These calculated values have been blurred a little, so none is exact

{"formula": "monoclinic HfO2", "case": "C_O substitutional defect as a nearest neighbour of one Sn atom in place of a host Hf atom", "xc": "approximate HSE06", "E_B (neutral) [eV]": 0.35}
{"formula": "monoclinic ZrO2", "sg": "P21/c", "case": "Ca_Zr substitution paired with Ca at a Zr site", "xc": "approximate HSE06", "remark": "the host may rearrange around Ca_Zr–Ca_Zr(-1); the host may rearrange around Ca_Zr(0)", "binding energy of the pair in charge state -1 [eV]": 0.78}
{"formula": "4H-SiC", "sg": "P63mc", "case": "complex of arsenic at a silicon site and interstitial oxygen", "xc": "approximate HSE06", "binding energy of the complex formed via As_Si(+1) + O_i(-2) → As_Si–O_i(-1) [eV]": 0.83}
{"formula": "β-Ga2O3", "case": "Al atom occupying a Ga site paired with N substituting for O", "xc": "approximate HSE06", "charge-conserving binding energy for Al_Ga(0) + N_O(0) → Al_Ga–N_O(0) [eV]": -0.6}
{"formula": "wurtzite AlN", "case": "Be_Al-Sc_Al pair", "xc": "approximate HSE06", "binding energy with pair and constituents neutral [eV]": 0.38}
{"formula": "hafnon, HfSiO4", "case": "Ti on Hf's site next to a vacancy of O", "xc": "approximate HSE06", "binding energy for all-neutral constituents [eV]": 0.27}
{"formula": "zinc-blende InP", "sg": "F-43m", "case": "nearest-neighbor pair of substitutional O on the P sublattice and O substituting for P", "xc": "approximate HSE06", "binding energy with pair and constituents neutral [eV]": 0.86}
{"formula": "HfZrO4", "sg": "Pc", "case": "1NN complex of an empty O lattice site with W substituting for Hf, an ordered alloy", "xc": "approximate HSE06", "binding energy of the +3 complex [eV]": -0.09}